Estimates from a network trained on simulations for possibly hypothetical materials (not first-principles results)

Compound  Symmetry  Theory  Result
Ca₃Hf₂NbSi₆Sb₄  P2/c  ML-r²SCAN+rVV10, quasi-harmonic to first order  average linear CTE at 300 K (r2SCAN) 11 ppm/°C
Lu₂Ru₂O₇  Fd3̄m  ML-r²SCAN  direction-averaged coefficient of linear thermal expansion (CLTE) at 300 K 8 ppm/°C
CaRh₃O₆  Cmmm  ML-r²SCAN, quasi-harmonic to first order  average linear CTE at 300 K (r2SCAN) 6 ppm/°C
Li₁₂AsP₃Se₁₆  P1̄  ML-r²SCAN  direction-averaged coefficient of linear thermal expansion (CLTE) at 300 K 28 ppm/°C
IrCuB  Fdd2  ML-r²SCAN  direction-averaged coefficient of linear thermal expansion (CLTE) at 300 K 8 ppm/°C
AgVP₂S₆  P2/c  ML-r²SCAN+rVV10, quasi-harmonic to first order  average linear CTE at 300 K (r2SCAN) 17 ppm/°C
RbAl2BiSb2  Cm  ML-r²SCAN+rVV10, quasi-harmonic to first order  average linear CTE at 300 K (r2SCAN) 12 ppm/°C
FeSi₂  P4/mmm  ML-r²SCAN  direction-averaged coefficient of linear thermal expansion (CLTE) at 300 K 8 ppm/°C
HfTi₃N₄  Cmmm  ML-r²SCAN+rVV10, quasi-harmonic to first order  average linear CTE at 300 K (r2SCAN) 7 ppm/°C
CeScTi2N4  Cmmm  ML-r²SCAN, quasi-harmonic to first order  average linear CTE at 300 K (r2SCAN) 8 ppm/°C
TaCo₂B₂  I4/mmm  ML-r²SCAN, quasi-harmonic to first order  average linear CTE at 300 K (r2SCAN) 6 ppm/°C
Nb₂RhZr  P6₃/mmc  ML-r²SCAN, quasi-harmonic to first order  average linear CTE at 300 K (r2SCAN) 7 ppm/°C
Co20Ga3B6  Fm-3m  ML-r²SCAN, quasi-harmonic to first order  average linear CTE at 300 K (r2SCAN) 13 ppm/°C
Hf6Sn6N  Fd-3m  ML-r²SCAN  direction-averaged coefficient of linear thermal expansion (CLTE) at 300 K 11 ppm/°C
InV2O6  P-1  ML-r²SCAN, quasi-harmonic to first order  average linear CTE at 300 K (r2SCAN) 7 ppm/°C
MgPt₃Al₅  Imm2  ML-r²SCAN, quasi-harmonic to first order  average linear CTE at 300 K (r2SCAN) 9 ppm/°C
Mn₃Ti  Pnma  ML-r²SCAN  direction-averaged coefficient of linear thermal expansion (CLTE) at 300 K 14 ppm/°C
Ca₂AgSn₂  C2/m  ML-r²SCAN  direction-averaged coefficient of linear thermal expansion (CLTE) at 300 K 17 ppm/°C
KScSe₂  R3̄m  ML-r²SCAN+rVV10, quasi-harmonic to first order  average linear CTE at 300 K (r2SCAN) 16 ppm/°C
Zn₂HfGeO₆  Pna2₁  ML-r²SCAN  direction-averaged coefficient of linear thermal expansion (CLTE) at 300 K 6 ppm/°C
TiBaN₂  P4/mmm  ML-r²SCAN, quasi-harmonic to first order  average linear CTE at 300 K (r2SCAN) 10 ppm/°C
Ni2MnO5(OH)  Pmn21  ML-r²SCAN, quasi-harmonic to first order  average linear CTE at 300 K (r2SCAN) 8 ppm/°C
AgGa  P4/mmm  ML-r²SCAN, quasi-harmonic to first order  average linear CTE at 300 K (r2SCAN) 26 ppm/°C
Hf₈Ti₃Si₅Al₁₂  Pmmn  ML-r²SCAN, quasi-harmonic to first order  average linear CTE at 300 K (r2SCAN) 9 ppm/°C